Learned estimates of DFT results for materials that may not exist (not simulated directly)

1. samarium niobium oxide SmNbO4 (space group I4_1/a): ML-r2SCAN meta-GGA ZPVE 65.6 meV per atom
2. Nb0.76Ge0.24Ox glass: ML-r2SCAN with HSE06's shift (remark: a learned potential made the glass; this method failed a lab check) optical constant n at 633 nm 2.019